| Crystal | Space group | Theory | Refractive index in the long-wavelength limit |
|---|---|---|---|
| Sr2MnRuO6 | R-3 | ML-r2SCAN+U shifted to the HSE06 gap | 3.04 |
| LiZnBP2O8 | C2/c | ML-r2SCAN shifted to the HSE06 gap | 1.580 |
| TiBeSc2N4 | Cmcm | ML-r2SCAN shifted to the HSE06 gap | 2.75 |
| Cd16Cl8I2N2O2 | P21/c | ML-r2SCAN+rVV10 shifted to the HSE06 gap | 2.42 |
| Ta2H4LiO5P | P21/c | ML-r2SCAN+rVV10 shifted to the HSE06 gap | 2.09 |
| Cs6Na2LiCr3F18 | P-1 | ML-r2SCAN+U shifted to the HSE06 gap | 1.511 |
| YBiO2Se | P21/m | ML-r2SCAN shifted to the HSE06 gap | 2.53 |
| CdAmTiSbO7 | Imma | ML-r2SCAN shifted to the HSE06 gap | 2.12 |
| Cs2Sr3AgCl10 | P1 | ML-r2SCAN+rVV10 shifted to the HSE06 gap | 1.77 |
| K2NaInO2 | Ibam | ML-r2SCAN+rVV10 shifted to the HSE06 gap | 2.00 |
| CaCo3(CO3)4 | P2/c | ML-r2SCAN+U shifted to the HSE06 gap | 1.75 |
| Mg4BiPO | P63/mmc | ML-r2SCAN shifted to the HSE06 gap + spin-orbit coupling | 3.19 |
| Na3US4 | Cmmm | ML-r2SCAN+rVV10 shifted to the HSE06 gap | 2.22 |
| K4Hf2OF10 | I4/mmm | ML-r2SCAN+rVV10 shifted to the HSE06 gap | 1.489 |
| Rb2In2Te3 | C2/m | ML-r2SCAN+rVV10 shifted to the HSE06 gap | 2.58 |
| YTiIrCl9 | P3221 | ML-r2SCAN+U+rVV10 shifted to the HSE06 gap | 1.99 |